Estimates from a network trained on simulations for possibly hypothetical materials (not simulated directly)

| crystal | symmetry | theory | universal anisotropy index |
|---|---|---|---|
| Ca2ZnCdTe2W2O16 | Pm, #6 | ML-r²SCAN+U | 0.49 |
| CdInAlSe4 | I-4, #82 | ML-r²SCAN+rVV10 | 1.23 |
| Pt4Au5 | I4/mmm | ML-r²SCAN | 0.98 |
| Mg2Fe8Si3Ni16Bi4 | C2/m, #12 | ML-r²SCAN | 1.78 |